| crystal | symmetry | method | remark | result |
|---|---|---|---|---|
| β-Al$_{1.25}$In$_{0.25}$Ga$_{0.5}$O$_{3}$/β-Al$_{0.5}$In$_{0.25}$Ga$_{1.25}$O$_{3}$ heterostructure grown on β-Al$_{0.5}$Ga$_{1.5}$O$_{3}$(001) | - | an ML model of a dielectric-dependent hybrid + SOC | this method failed a lab check | band offset CBM(β-Al$_{0.5}$In$_{0.25}$Ga$_{1.25}$O$_{3}$) − CBM(β-Al$_{1.25}$In$_{0.25}$Ga$_{0.5}$O$_{3}$) -0.48 eV |
| amorphous Hf62Ga38 oxynitride with 42% N | - | ML-r2SCAN+rVV10 | a learned potential made the glass | Young modulus 147 GPa |
| Al$_{18}$As$_{27}$S$_{55}$ glass | - | an ML model of a learned potential | - | mass density (ρ) 2.85 g cm⁻³ |
| tetragonal La$_{2}$GeS | I4$_{1}$/amd | ML-r2SCAN+rVV10 | - | K$_{0}$ 68 GPa |